Machine-learning estimates, not calculations

Q: What does ML-r2SCAN+rVV10 give for the TiPtSn(110) (F-43m)/Ca2Ge(011) (Pnma) interface?
A: The work per unit area to separate the interface into two free surfaces is 1.86 J/m2.

Task: estimate the ML-r2SCAN+rVV10 result for the AlB2(10-12) (P6/mmm)/Ti5Se4(110) (I4/m) interface.
Answer: work per unit area to separate the interface into two free surfaces 1.31 J/m2

Task: estimate the ML-r2SCAN+rVV10 result for the Zr3Al3C5(0001) (P63/mmc)/RbHoS2(0001) (R-3m) interface (remark: this method failed a lab check: work of separation).
Answer: work per unit area to separate the interface into two free surfaces 0.3 J/m2

Q: What does ML-r2SCAN+rVV10 give for P63/mmc NiSb(10-11) on I4/mmm Ba3In2O6(001) (remark: this method failed a lab check: work of separation)?
A: The work per unit area to separate the interface into two free surfaces is 1.14 J/m2.

Q: What does ML-r2SCAN+rVV10 give for the W5Si3(100) (I4/mcm)/K2PtCl6(100) (Fm-3m) interface (remark: this method failed a lab check: work of separation)?
A: The work per unit area to separate the interface into two free surfaces is 1 J/m2.

Q: What does ML-r2SCAN+rVV10 give for the V3B2(201) (P4/mbm)/BaTiO3(11-20) (R3m) interface (remark: this method failed a lab check: work of separation)?
A: The work per unit area to separate the interface into two free surfaces is 2.18 J/m2.

Q: What does ML-r2SCAN+rVV10 give for the SrTl(100) (Pm-3m)/PbI2(0001) (P63mc) [4H polytype] interface (remark: this method failed a lab check: work of separation)?
A: The work per unit area to separate the interface into two free surfaces is 1.19 J/m2.

Q: What does ML-r2SCAN+rVV10 give for the ThO2(111)/Ga(010) interface (remark: this method failed a lab check: a work of adhesion's change between two substrates)?
A: The reversible work per unit area to separate the interface into two free surfaces is 0.76 J/m2.

Task: estimate the ML-r2SCAN+rVV10 result for the Ti2N(210) (P42/mnm)/Ti3SiC2(0001) (P63/mmc) interface.
Answer: work per unit area to separate the interface into two free surfaces 4.49 J/m2

Q: What does ML-r2SCAN+rVV10 give for the Mo2GaC(0001) (P63/mmc)/Na(110) (Im-3m) interface?
A: The work per unit area to separate the interface into two free surfaces is 1.53 J/m2.

Q: What does ML-r2SCAN+rVV10 give for the Fe(110) (Im-3m)/SiGe(110) (F-43m) interface (remark: this method failed a lab check: work of separation)?
A: The work per unit area to separate the interface into two free surfaces is 3.08 J/m2.

Q: What does ML-r2SCAN+rVV10 give for Fd-3m LaPt2(100) on P63/mmc WB2(0001)?
A: The work per unit area to separate the interface into two free surfaces is 3.71 J/m2.

Task: estimate the ML-r2SCAN+rVV10 result for I4/mmm Gd2BiO2(101) on Im-3m Nb(111).
Answer: work per unit area to separate the interface into two free surfaces 2.74 J/m2

Task: estimate the ML-r2SCAN+rVV10 result for the MoTe2(0001) (P63/mmc)/Na2S(111) (Fm-3m) interface.
Answer: work per unit area to separate the interface into two free surfaces 0.26 J/m2

Task: estimate the ML-r2SCAN+rVV10 result for CuAu(101) on La-ended La2SiO5(010) (X1 oxyorthosilicate structure) (remark: this method failed a lab check: a work of adhesion's change between two substrates).
Answer: reversible work per unit area to separate the interface into two free surfaces 0.94 J/m2

Task: estimate the ML-r2SCAN+rVV10 result for the Ru(0001) (P63/mmc)/V3Ge(100) (Pm-3n) interface.
Answer: work per unit area to separate the interface into two free surfaces 5.23 J/m2

Q: What does ML-r2SCAN+rVV10 give for Pnnm NiSb2(101) on Cmcm InBr(010) (remark: this method failed a lab check: work of separation)?
A: The work per unit area to separate the interface into two free surfaces is 0.5 J/m2.

Q: What does ML-r2SCAN+rVV10 give for the Ti2AlC(0001) (P63/mmc)/Nb3Te4(10-10) (P63/m) interface?
A: The work per unit area to separate the interface into two free surfaces is 2.43 J/m2.

Task: estimate the ML-r2SCAN+rVV10 result for the SrNbO3(010) (Pnma)/SrZnF4(001) (I41/a) interface (remark: this method failed a lab check: work of separation).
Answer: work per unit area to separate the interface into two free surfaces 1.53 J/m2

Q: What does ML-r2SCAN+rVV10 give for Pm-3m Ni3Ge(100) on Im-3m Na(110)?
A: The work per unit area to separate the interface into two free surfaces is 1.64 J/m2.

Q: What does ML-r2SCAN+rVV10 give for the RbSmS2(0001) (R-3m)/CdBr2(0001) (P63mc) [4H polytype] interface?
A: The work per unit area to separate the interface into two free surfaces is 0.23 J/m2.

Q: What does ML-r2SCAN+rVV10 give for the Al(110) (Fm-3m)/CaCd2Sb2(0001) (P-3m1) interface (remark: this method failed a lab check: work of separation)?
A: The work per unit area to separate the interface into two free surfaces is 0.92 J/m2.

Task: estimate the ML-r2SCAN+rVV10 result for the Ni3Ge(110) (Pm-3m)/YPO4(110) (I41/amd) interface (remark: this method failed a lab check: work of separation).
Answer: work per unit area to separate the interface into two free surfaces 1.3 J/m2

Q: What does ML-r2SCAN+rVV10 give for the SrF2(110) (Fm-3m)/NaLuS2(10-14) (R-3m) interface?
A: The work per unit area to separate the interface into two free surfaces is 0.86 J/m2.